Estimated by a model fitted to DFT

{"formula": "α-quartz SiO2", "case": "Ge on Si's site next to Y on Si's site", "xc": "estimated HSE06", "remark": "shallow levels aren't counted", "thermodynamic 0/-1 level above the valence band [eV]": 2.09}
{"formula": "α-Al2O3", "case": "N atom occupying an O site next to Sn substituting for Al", "xc": "estimated HSE06", "remark": "shallow levels aren't counted", "transition level above valence band (+2/+1) [eV]": 0.86}